Surrogate-model predictions

Calculations on an extra, interstitial carbon atom next to interstitial nitrogen in A-type La2O3 with surrogate HSE06 yield an energy lowering upon pairing, C_i(+4) + N_i(+1) → C_i–N_i(+5) of 0.1 eV.

Calculations on the Ba_Al-Zn_Al complex in wurtzite AlN with surrogate HSE06 yield a binding energy (positive if they attract) (Ba_Al(0) + Zn_Al(-1) → Ba_Al–Zn_Al(-1)) of 0.46 eV.

Calculations on the 1NN complex of Mg substituting for In with interstitial Ga in In0.5Ga0.5As, with In and Ga in alternate (001) planes (the real alloy is mostly random) with surrogate HSE06 yield a binding energy in the neutral charge state of 1.35 eV.

With ML-estimated HSE06, we obtain for the nearest-neighbour configuration of a single F interstitial and Y at a site normally held by Al in rhombohedral LaAlO3 (R-3c) a fixed-charge binding energy (q = -1) of 0.58 eV.

Calculations on O occupying one F site and one As atom in place of a host F atom on neighbouring sites in fluorite CaF2 with estimated HSE06 yield a binding energy for As_F(+4) + O_F(+1) → As_F–O_F(+5) of 2.15 eV.

With surrogate HSE06, we obtain for a complex of an Al atom occupying a C site and Te at a C site in 4H-SiC a binding energy, neutral complex from neutral partners of 1.67 eV.

With estimated HSE06, we obtain for the nearest-neighbour pair of one N atom in place of a host O atom and substitutional Zn on the Y site in bixbyite Y2O3 a complex binding energy with E_F at the conduction band's bottom of -0.58 eV.

Calculations on a complex of a Cr atom at an interstitial site and interstitial Ni in HfO2 (Pca21) with estimated HSE06 yield a binding energy for E_F pinned at the host's own trapped hole's level of -2.56 eV.

With estimated HSE06, we obtain for a complex of a Li atom occupying an In site and Ta replacing a Ga atom in InGaZnO4 (P2/m) (an ordered alloy) a binding energy (positive if they attract) (between neutral defects) of 5.63 eV.

Calculations on the Co_i defect immediately neighbouring C at an interstitial site in diamond cubic Si (Fd-3m) with ML-HSE06 yield a reaction energy gain for C_i(-1) + Co_i(0) → C_i–Co_i(-1) of 1.7 eV.

Calculations on a Cl interstitial beside an Al atom occupying a C site in diamond with ML-HSE06 yield an association energy for Al_C(+1) + Cl_i(+1) → Al_C–Cl_i(+2) of 1.82 eV.

With ML-estimated HSE06, we obtain for C on Mg's site next to Sc on Mg's site in periclase (MgO) an energy gain upon C_Mg(+2) + Sc_Mg(+1) → C_Mg–Sc_Mg(+3) of -0.17 eV.

With ML-predicted HSE06, we obtain for the In_Zn-Mn_i pair in wurtzite ZnO a binding energy of the neutral pair of 0.12 eV.

With ML-estimated HSE06, we obtain for a complex of the Mo_Sc substitutional defect and Hf occupying one Sc site at nearest-neighbour separation in cubic Sc2O3 (Ia-3) a charge-conserving binding energy for Hf_Sc(+1) + Mo_Sc(-1) → Hf_Sc–Mo_Sc(0) of 0.52 eV.

With estimated HSE06, we obtain for a nearest-neighbor pair of a H_i interstitial and a Ba_Zr substitution in HfZrO4 (Pc) (an ordered alloy) a pair binding energy for a Fermi level at the conduction band's bottom of 0.49 eV.

With surrogate HSE06, we obtain for Ge on the Si site paired with P replacing a Si atom in low quartz (SiO2) a binding energy (positive if they attract) (Ge_Si(0) + P_Si(+1) → Ge_Si–P_Si(+1)) of 0.09 eV.

With ML-HSE06, we obtain for S on Ge's site next to Te on Ge's site in α-Ge a binding energy in the neutral charge state of 1.67 eV.

With ML-predicted HSE06, we obtain for S substituting for O next to a Sb_Si substitution in orthorhombic Si2N2O a defect-pair binding energy for S_O(-2) + Sb_Si(-1) → S_O–Sb_Si(-3) of 1.11 eV.

Calculations on the nearest-neighbour pair of the Mn_i defect and interstitial O in α-Al2O3 with surrogate HSE06 yield a binding energy associated with Mn_i(+1) + O_i(-1) → Mn_i–O_i(0) of 2.47 eV.

With ML-estimated HSE06, we obtain for the 1NN complex of a single Na interstitial with a single La atom replacing In in bixbyite In2O3 a binding energy (positive if they attract) (Fermi level at the conduction band's bottom) of 0.08 eV.

Calculations on C on O's site next to Fe on Ti's site in tetragonal SrTiO3 (I4/mcm) with surrogate HSE06 yield a stabilization energy of the pair in C_O(+6) + Fe_Ti(0) → C_O–Fe_Ti(+6) of 0.72 eV.

Calculations on the Se monovacancy and Al substituting for W side by side in bulk 2H-WSe2 with estimated HSE06 yield a binding energy (positive if they attract) (between neutral defects) of 0.9 eV.

With estimated HSE06, we obtain for a nearest-neighbor pair of W at a Be site and substitutional Cl on the O sublattice in wurtzite BeO a charge-conserving binding energy for Cl_O(+1) + W_Be(+1) → Cl_O–W_Be(+2) of -0.34 eV.

With surrogate HSE06, we obtain for Zr occupying one Si site and a single Hf atom replacing Si side by side in β-Si3N4 a binding energy evaluated at the valence band's top of 0.06 eV.